Machine-learning estimates for known or invented materials

formula	theory	remark	estimated E$_g$ including tail states [eV]
amorphous La72Si18Al10 oxide	ML-DFT-HSE06	a learned potential made the glass	5.2
amorphous magnesium aluminum silicon scandium oxide (Al/(Mg+Al+Si+Sc) = 0.17, Si/(Mg+Al+Si+Sc) = 0.13, Sc/(Mg+Al+Si+Sc) = 0.13)	ML-DFT-HSE06	a learned potential made the glass	5.0
amorphous aluminum silicon yttrium oxide (Si/(Al+Si+Y) = 0.42, Y/(Al+Si+Y) = 0.07)	ML-DFT-HSE06	a learned potential made the glass	5.6
amorphous tantalum magnesium aluminum silicon oxide (Mg/(Ta+Mg+Al+Si) = 0.32, Al/(Ta+Mg+Al+Si) = 0.22, Si/(Ta+Mg+Al+Si) = 0.13)	ML-DFT-r2SCAN	a learned potential made the glass	4.0